# Approximate values from a learned model for known or invented materials (not simulated directly)

## hafnium gold boride HfAuB (Cmcm)
ML-r2SCAN meta-GGA results
Drude plasma frequency: 4.49 eV